Estimates, from a fitted model

Columns: ML-estimated lattice constant a [Å]; ML-estimated atomic volume [Å³]; ML-estimated thermal conductivity [W/(m K)]
Ca0.552Cd0.2566Hg0.0164Sr0.175F2 (Fm-3m) | 5.852 13.84 2.03
Ce3CN (Pm-3m) | 4.676 20.6 7.8
Ce6Mn23 (Fm-3m) | 7.25 16.51 4.01
KNbGe2S7 (P4bm) | 9.43 24.4 0.96
Rh2CuSb2 (I41/amd) | 5.712 17.38 12.3
Bi2Se (P-3m1) | 4.271 31.0 0.90
Nb2CSe (P6_3/mmc) | 3.285 14.49 21.1
TmAgP2 (P4/nmm) | 3.867 18.32 20.0
SrFe2S4 (I4/m) | 7.94 21.3 2.86
Zn10Ru2I (P4_2/nnm) | 9.13 16.58 11.0
Nb0.85Ta0.15BO4 (I4_1/amd) | 6.52 8.90 13.3
Y2CN2O2 (P-3m1) | 3.749 14.00 6.6
Zr5.032Si2.688Al0.252Ge0.028 (P6_3/mcm) | 8.00 19.14 13.2
BaPt9Sn4 (I4/mcm) | 8.04 18.55 8.5
BaMn0.7Fe0.3SbF (P4/nmm) | 4.477 24.1 2.47